Predictions of a model fitted to DFT (not simulated directly):

ML-r2SCAN with HSE06 band edges run on ordered Ba₀.₅Sr₀.₅CaOSe (space group P3m1), vacancy on the Se sublattice (V_Se) (remark: further charges may be stable) finished: trap level Et − Ev (0/−) = 3.52 eV
ML-r2SCAN+rVV10 with HSE06 band edges run on RbCdCl₃ (space group Pnma), S-for-Cl substitution (S_Cl) (remark: further charges may be stable) finished: trap level Et − Ev (0/−) = 1.98 eV
ML-r2SCAN+rVV10 with HSE06 band edges run on K3Sr3AlP4 (space group P63mc), K on Sr's site (remark: further charges may be stable) finished: trap level Et − Ev (0/−) = 0.36 eV
ML-DFT-HSE06 run on YScO₃ (space group P6₃cm), H-for-O substitution (H_O) (remark: further charges may be stable) finished: trap level Et − Ev (0/−) = 4.66 eV
ML-DFT-HSE06 run on Al₂O₃ (space group C2/m), Mg-for-Al substitution (Mg_Al) (remark: further charges may be stable) finished: trap level Et − Ev (0/−) = 0.62 eV
ML-DD-RSH-CAM run on Mg₅Nb₄O₁₅ (space group P-3m1), Ni-for-Mg substitution (Ni_Mg) (remark: further charges may be stable) finished: trap level Et − Ev (0/−) = 5.38 eV
ML-DD-RSH-CAM run on SbAsO₃ (space group P2₁/c), H at an interstitial site (Hᵢ) (remark: further charges may be stable) finished: trap level Et − Ev (0/−) = 3.97 eV
ML-r2SCAN with HSE06 band edges run on Bi₂(SeO₃)₂(SeO₄) (space group C2/c), Cl-for-O substitution (Cl_O) (remark: further charges may be stable) finished: trap level Et − Ev (0/−) = 3.20 eV